Estimates for ideal, clean interfaces

Compound & Functional & Remark & Work of separation [J/m²] \\
\hline
Fm-3m InTe(100) on Cmcm HfGe2(010) & ML-estimated r2SCAN+rVV10 & - & 1.1 \\
film of hexagonal Zn(0001) on cubic V$_3$Si(100) & ML-estimated r2SCAN+rVV10 & - & 2.96 \\
Fm-3m germanium telluride (110)/Fm-3m rubidium hexachloroplatinate (110) interface & ML-estimated r2SCAN+rVV10 & - & 0.25 \\
film of monoclinic TiO(20-1) on bct In(001) & ML-estimated r2SCAN+rVV10 & - & 1.52 \\
film of cubic LaPb$_3$(111) on hexagonal TiB$_2$(0001) & ML-estimated r2SCAN+rVV10 & - & 3.12 \\
P4/mmm MnPt(001) on F-43m ZnTe(100) & ML-estimated r2SCAN+rVV10 & this method failed a lab check: work of separation & 1.6 \\
P63/mmc K3As(0001) on P-3m1 SnS2(0001) & ML-estimated r2SCAN+rVV10 & - & 0.65 \\
Co(0001)/Ta$_2$O$_5$(110) (B-type pentoxide type) & ML-estimated r2SCAN+rVV10 & this method failed a lab check: a work of adhesion's change between two substrates & 1.24 \\
film of tetragonal SnO$_2$(101) on hexagonal MoS$_2$(0001) & ML-estimated r2SCAN+rVV10 & - & 0.42 \\
film of 1T-PtTe$_2$(0001) on bcc Cr(111) & ML-estimated r2SCAN+rVV10 & - & 2.63 \\
film of cubic ScS(100) on normal spinel MgIn$_2$S$_4$(100) & ML-estimated r2SCAN+rVV10 & this method failed a lab check: work of separation & 1.11 \\
Im-3m Ir3Ge7(110) on P4/nmm LaCuOSe(100) & ML-estimated r2SCAN+rVV10 & this method failed a lab check: work of separation & 1.26 \\